Machine-learning estimates, not calculations

TaN(10-10) [P-62m] covered by Cu3Ge(100) | ML-r2SCAN+rVV10 | ideal work of separation: 2.9 J m-2
CoAl(110) on VC(001) (rock salt structure) | ML-r2SCAN+rVV10 (remark: this method has passed no lab check, and failed one on pairs that react) | ideal work of separation: 2.8 J m-2
Pmn21 WTe2(001) on P63/mmc MoTe2(0001) | ML-r2SCAN+rVV10 (remark: this method failed a lab check: work of separation) | ideal work of separation: 0.3 J m-2
HfSe3(001) covered by SrTiN2(001) | ML-r2SCAN+rVV10 | ideal work of separation: 0.8 J m-2
BaZnOS(010) covered by ZnAl2Te4(100) | ML-r2SCAN+rVV10 | ideal work of separation: 0.2 J m-2
Ni(111) covered by ScSb(100) | ML-r2SCAN+rVV10 | ideal work of separation: 2.7 J m-2
GdNbO4(110) covered by Al(110) | ML-r2SCAN+rVV10 (remark: this method failed a lab check: work of separation) | ideal work of separation: 0.9 J m-2
CuZn(110) coating on Nb2O5(111) | ML-r2SCAN+rVV10 (remark: this method failed a lab check: a work of adhesion's change between two substrates) | ideal work of separation: 0.7 J m-2